Properties predicted by machine learning for possibly hypothetical materials:

| crystal | space group | case | method | result |
|---|---|---|---|---|
| Hf2Pt2Ge | P4/mbm | (201) surface | an ML model of the study of adsorption in HSE06+D4 (starting from r2SCAN's structures) | HSE06+D4 adsorption energy of nitrogen -1.36 eV |
| LiSc4Pt3 | I4/mmm | (100) surface | ML-r²SCAN | CO adsorption energy (r2SCAN) -2.55 eV |
| HfTiSi(210) | Pnma, orthorhombic | - | ML-RPBE | O adsorption energy (RPBE) -2.78 eV |
| RhAlSn | F-43m | (100) surface | ML-RPBE | H adsorption energy (RPBE) -0.11 eV |